ML-r2SCANh predicts that rhombohedral InHI₂ (R-3m) (remark: without LO-TO splitting) has a highest optical phonon frequency at Γ of 1209 cm-1.
ML-DFT (r2SCAN) gives cubic trivanadium silicide (V₃Si) (Pm-3n) (remark: without LO-TO splitting) a highest optical phonon frequency at Γ of 358 cm-1.
ML-hybrid DFT (HSE06) predicts that FeGa8Si7O28 (P1) (remark: without LO-TO splitting) has a highest optical phonon frequency at Γ of 1140 cm-1.
ML-r2SCANh predicts that Ba24Mo7SeO48 (P-1) (remark: without LO-TO splitting) has a highest optical phonon frequency at Γ of 827 cm-1.